Surrogate-model predictions

hexagonal Cd(10-10) on top of orthorhombic BaTiO3(010) by surrogate r²SCAN+rVV10 (remark: this method failed a lab check: work of separation) → separation work 0.7 J m⁻²
Ruddlesden-Popper Ca3Ti2O7(100) on top of cubic RbF(100) by surrogate r²SCAN+rVV10 → separation work 1 J m⁻²